At the ML-r2SCAN meta-GGA level, La3PtTe2 (space group C2/m) shows an elastic stiffness constant C11 of 86 GPa.
At the ML-r2SCAN meta-GGA level, ScZr5Ga2 (space group Pbam) shows an elastic stiffness constant C11 of 152 GPa.